A fitted model's guesses for possibly hypothetical materials.

crystal & symmetry & method & remark & result \\
\hline
film of VNi$_2$ on H-terminated diamond(100) & - & ML-r2SCAN with HSE06 band edges & this method failed a lab check & n-type Schottky barrier height 4.74 eV \\
In$_2$WN$_4$ & Cmcm, orthorhombic & ML-r2SCAN+rVV10 & - & estimated bandgap 1.37 eV \\